At the ML-r²SCAN+rVV10 level, bismuth magnesium oxide (Bi2Mg3O6) [C2/m] shows a bulk modulus B of 75 GPa.
At the ML-r2SCAN level, LiPr2Ni2 intermetallic [Cmmm] shows a bulk modulus B of 44 GPa.
At the ML-r2SCAN level, BaRh3 intermetallic [Pm-3m] shows a bulk modulus B of 114 GPa.
According to ML-r²SCAN+rVV10, C12H14ScTa4O6 [P-1] has a bulk modulus B of 26 GPa.
At the ML-r2SCAN level, NbRh2Pt intermetallic [Pmmn] shows a bulk modulus B of 273 GPa.
At the ML-r²SCAN+rVV10 level, InAsO4 [Cmcm] shows a bulk modulus B of 88 GPa.
According to ML-r2SCAN, Gd2Pt2O7 pyrochlore has a bulk modulus B of 208 GPa.
At the ML-r²SCAN+rVV10 level, La4TaTeSe2 [P2/m] shows a bulk modulus B of 66 GPa.